Values estimated by a neural network for real and hypothetical materials (not calculations).

ML-DD-r2SCANH with spin-orbit coupling run on InMn₂S₅Sb (space group Pnma, orthorhombic) finished: offset of the lowest direct gap above the band gap computed with DD-r²SCANH = 0.04 eV